Machine-learning estimates, not calculations

| compound | space group | case | method | remark | result |
|---|---|---|---|---|---|
| bixbyite indium oxide | Ia-3, cubic | complex formed by the nitrogen interstitial and magnesium on the indium site | surrogate DFT-HSE06 | shallow levels aren't counted | (+2/+1) thermodynamic transition level above the valence band edge 0.9 eV |
| diamond cubic silicon | - | complex formed by the iron interstitial and an antimony substitutional | ML-estimated DFT-HSE06 | shallow levels aren't counted | (+2/+1) thermodynamic transition level above the valence band edge 0.34 eV |
| m-hafnium oxide | - | complex formed by the hydrogen interstitial and titanium on the hafnium site | surrogate DFT-HSE06 | shallow levels aren't counted | (+1/0) thermodynamic transition level above the valence band edge 3.36 eV |
| wurtzite ZnO | P63mc | C on O's site next to Mo on Zn's site | ML-predicted DFT-HSE06 | shallow levels aren't counted | (+3/+2) thermodynamic transition level above the valence band edge 0.13 eV |
| alpha-quartz silica | - | complex formed by the fluorine interstitial and phosphorus on the oxygen site | estimated DFT-HSE06 | shallow levels aren't counted | (0/−1) thermodynamic transition level above the valence band edge 5.2 eV |
| 4H-SiC | P63mc | F on C's site next to interstitial vanadium (V, which isn't a vacancy) | ML-DFT-HSE06 | shallow levels aren't counted | (+3/+2) thermodynamic transition level above the valence band edge 0.63 eV |